Estimates for ideal, clean interfaces

surrogate r2SCAN+rVV10 predicts that AlAs (111)A [F-43m] with a CdS (111)A [F-43m] overlayer has a work of separation of 1.39 J m⁻².
surrogate r2SCAN+rVV10 predicts that P6/mmm ThNi2(10-10) on I41/amd Mo2N(101) has a work of separation of 5.26 J m⁻².
surrogate r2SCAN+rVV10 gives P-6m2 ZrTe(11-20) on I4/mmm TiGa3(001) a work of separation of 2.21 J m⁻².
surrogate r2SCAN+rVV10 gives P63/mmc Ru(0001) on P-3m1 CaMg2N2(0001) (remark: this method failed a lab check: work of separation) a work of separation of 1.52 J m⁻².
surrogate r2SCAN+rVV10 gives BiAlO3 (11-20) [R3c] with an InAs (110) [F-43m] overlayer a work of separation of 0.95 J m⁻².
surrogate r2SCAN+rVV10 gives Pm-3m ScPt(110) on P63/mmc Tl(10-10) a work of separation of 1.41 J m⁻².
surrogate r2SCAN+rVV10 gives Fm-3m TaC(100) on Fm-3m VH2(110) a work of separation of 2.43 J m⁻².
surrogate r2SCAN+rVV10 gives Fm-3m ZrB12(110) on Fm-3m Cs2ZrCl6(110) (remark: this method failed a lab check: work of separation) a work of separation of 0.46 J m⁻².